None of the values below was calculated or measured; each is a machine-learned estimate of what the named method would yield. Some random noise has been added.

ML-predicted HSE06 binding energy (drop in energy from two distant neutral defects to one neutral pair) for Ga at a site normally held by Si and Se on a host lattice site on neighbouring sites in silicon: 2.19 eV.
With the ML-predicted HSE06 functional, the pair binding energy (energy of the isolated neutral defects minus that of the neutral pair) for Zr occupying one Si site with an interstitial O atom as its nearest neighbour in silicon works out to 1.35 eV.
Note on one Pd atom in place of a host Si atom directly beside Sb on the Si sublattice in silicon: pair binding energy (neutral charge states, negative if unbound) with ML-predicted HSE06 is 1.72 eV.
Method: ML-predicted HSE06; property: binding energy (neutral pair relative to its separate neutral parts, positive if bound); structure: the nearest-neighbour pair of a substitutional Zr atom and Zr occupying one Ge site in germanium; value: 2.4 eV.
In this work, the pairwise binding energy for the Mn_Ge substitutional defect and the Ge monovacancy side by side in germanium (remark: all defects neutral) at the ML-predicted HSE06 level is 2.05 eV.
As for SiGe (F-43m) with Se occupying one Ge site sitting right next to an extra Sc atom between lattice sites (remark: all defects neutral), the binding energy with ML-predicted HSE06 comes out at 1.16 eV.
The pairwise binding energy that ML-predicted HSE06 assigns to Fe at an interstitial site with one La atom in place of a host Ge atom as its nearest neighbour in SiGe (F-43m) (remark: all defects neutral) is 2.52 eV.
For the neutral-pair binding energy for substitutional Au on the Si site as a nearest neighbour of a single Cu interstitial in SiGe (F-43m), the ML-predicted HSE06 value is 1.5 eV.
For the Be-on-Ge substitution in the first coordination shell of an extra Pt atom between lattice sites in germanium, the ML-predicted HSE06 pair binding energy (neutral charge states, negative if unbound) is 1.2 eV.
For the pair binding energy of a pair of adjacent defects in silicon comprising Cd on a host lattice site and Mo substituting for Si (remark: all defects neutral), ML-predicted HSE06 yields about 0.4 eV.
Next is a vacancy whose nearest neighbours include one Al in Si with the C_i defect attached, where ML-predicted HSE06 puts the attachment energy (one extra neutral interstitial joining a neutral cluster, positive if bound) at 5.81 eV.
Question: For SiGe (F-43m) with Co occupying one Si site sitting right next to a single Be atom replacing Ge, what is the complex binding energy (sum of the two neutral formation energies minus that of the neutral pair) in ML-predicted HSE06? Answer: about 0.41 eV.
[ML-predicted HSE06] The binding energy of the added interstitial for Si (Fd-3m) containing an interstitial Au atom attached to the vacancy-centred TeV cluster (remark: all defects neutral) is 4.91 eV.
The ML-predicted HSE06 total cluster binding energy for a vacancy whose nearest neighbours include one In and three Ge in Si (Fd-3m) (remark: all defects neutral) is about 3.4 eV.
Result for the defect in silicon made by adding interstitial Li to the dopant-decorated vacancy S3V, ML-predicted HSE06 level, attachment energy (one extra neutral interstitial joining a neutral cluster, positive if bound): 1.76 eV.
The table lists the ML-predicted HSE06 neutral binding energy (referenced to the two isolated neutral defects, positive if pairing is favoured) for one Cu atom in an interstitial position and the Mn_i defect in adjacent positions in the SiGe (F-43m) lattice as 0.80 eV.
